Machine-learning estimates for known or invented materials.

Compound, Symmetry, Case, Theory, Remark, Result
(NSe)(PF6), Cc, -, ML-r2SCAN+rVV10, -, predicted energy gap 3.70 eV
Co₃WGe₄, R3, "tungsten–germanium anti-site defect pair, charge: 0", ML-DFT-r2SCAN, -, E_f (close antisite pair) 2.11 eV
CaZr₀.₂₅Sn₀.₇₅O₃–La₀.₅Bi₀.₅ScO₃ heterointerface (substrate: AgTa₀.₂₅Nb₀.₇₅O₃(001)), -, -, an ML model of a dielectric-dependent hybrid+SOC, this method failed a lab check, valence band step from the second layer to the first layer -1.60 eV
Ag2Ca3Ge3O4N4, P-4, -, ML-DFT-HSE06, -, heat of formation -1.11 eV/atom